Surrogate-model predictions

crystal & space group & case & method & remark & result \\
\hline
ZnSe & - & Co interstitial with charge +1, zinc-blende & surrogate r2SCAN & - & hopping barrier for long-range diffusion 0.53 eV \\
diamond-cubic Ge & Fd-3m & nearest-neighbor pair of interstitial hydrogen and palladium at a germanium site & ML-HSE06 & shallow levels aren't counted & transition level above valence band (0/-1) 0.32 eV \\
SnO2 & P42/mnm & Ge substituting Sn and migrating via a Sn vacancy [-4], rutile & estimated HSE06 & - & long-range migration barrier 2.39 eV \\
monoclinic HfO2 & - & nearest-neighbor pair of an extra, interstitial O atom and a Li interstitial & ML-predicted HSE06 & - & binding energy of the complex formed via Li_i(+1) + O_i(+1) → Li_i–O_i(+2) -0.06 eV \\